# Predictions of a model fitted to DFT for materials that may not exist

- amorphous Si87Al13 oxynitride with 42% N: ML-r2SCAN (remark: a learned potential made the glass) ε$_{s}$ 6.28
- a-SiBaO$_{x}$ (Si:Ba = 57:43): ML-r2SCAN (remark: a learned potential made the glass) ε$_{s}$ 9.7
- amorphous Al60La40 oxynitride with 51% N: ML-r2SCAN (remark: a learned potential made the glass) ε$_{s}$ 18.3
- a-Al-Ba-O-N (cation ratio Al:Ba = 92:8, N/(N+O) = 0.09): ML-r2SCAN (remark: a learned potential made the glass) ε$_{s}$ 9.1
- a-Zn–Te–Se (56 at.% Zn, 31 at.% Te and 13 at.% Se): ML-r2SCAN (remark: a learned potential made the glass) ε$_{s}$ 15.3
- a-TiAlZrTeO$_{x}$ (Ti:Al:Zr:Te = 37:28:22:13): ML-r2SCAN (remark: a learned potential made the glass) ε$_{s}$ 19.4
- a-YGeBaSnO$_{x}$ (Y:Ge:Ba:Sn = 63:15:14:8): ML-r2SCAN (remark: a learned potential made the glass) ε$_{s}$ 15.9
- a-NbPbAlO$_{x}$ (Nb:Pb:Al = 55:33:12): ML-r2SCAN (remark: a learned potential made the glass) ε$_{s}$ 21.0
- a-Na–Ta–Se (44 at.% Na, 36 at.% Ta and 20 at.% Se): ML-r2SCAN (remark: a learned potential made the glass) ε$_{s}$ 14.1
- a-SiNaBO$_{x}$ (Si:Na:B = 48:27:25): ML-r2SCAN (remark: a learned potential made the glass) ε$_{s}$ 4.96
- a-Hf-Ta-O-N (cation ratio Hf:Ta = 78:22, N/(N+O) = 0.08): ML-r2SCAN (remark: a learned potential made the glass) ε$_{s}$ 20.4
- a-ZnAlHfInO$_{x}$ (Zn:Al:Hf:In = 39:29:21:11): ML-r2SCAN (remark: a learned potential made the glass) ε$_{s}$ 13.5
- amorphous Se oxynitride with 25% N: ML-r2SCAN (remark: a learned potential made the glass) ε$_{s}$ 9.7
- amorphous silicon hafnium oxide (Hf/(Si+Hf) = 0.49): ML-r2SCAN (remark: a learned potential made the glass) ε$_{s}$ 8.9
- amorphous hafnium zirconium silicon oxide (Zr/(Hf+Zr+Si) = 0.4, Si/(Hf+Zr+Si) = 0.16): ML-r2SCAN (remark: a learned potential made the glass) ε$_{s}$ 17.7
- Y–Cu amorphous alloy (76 at.% Y and 24 at.% Cu, mass density 2.591 g cm⁻³): ML-r2SCAN (remark: a learned potential made the glass) ε$_{s}$ 16.8
- amorphous phosphorus calcium indium oxide (Ca/(P+Ca+In) = 0.1, In/(P+Ca+In) = 0.05): ML-r2SCAN (remark: a learned potential made the glass) ε$_{s}$ 5.65
- amorphous Hf64Al34Ti2 oxide: ML-r2SCAN (remark: a learned potential made the glass) ε$_{s}$ 16.0
- amorphous As25Se75: ML-r2SCAN (remark: a learned potential made the glass) ε$_{s}$ 9.9
- a-ZrNbO$_{x}$ (Zr:Nb = 64:36): ML-r2SCAN (remark: a learned potential made the glass) ε$_{s}$ 23.8
- a-AlSiBO$_{x}$ (Al:Si:B = 47:38:15): ML-r2SCAN (remark: a learned potential made the glass) ε$_{s}$ 5.45
- amorphous La70Ta13Zr12Mg5 oxide: ML-r2SCAN (remark: a learned potential made the glass) ε$_{s}$ 25.1
- amorphous Sc62Y24Ga14 oxide: ML-r2SCAN (remark: a learned potential made the glass) ε$_{s}$ 18.6
- amorphous Hf75N15Zr10 oxynitride with 26% N: ML-r2SCAN (remark: a learned potential made the glass) ε$_{s}$ 22.8